Values estimated by a neural network (not calculations)

| Formula | Functional | Remark | Electron barrier [eV] |
|---|---|---|---|
| TiC in contact with ZnO (0001) | ML-r2SCAN with HSE06 band edges | this method failed a lab check | -0.35 |
| Ru2Si on GaN(0001) | ML-r2SCAN with HSE06 band edges | this method failed a lab check | 1.17 |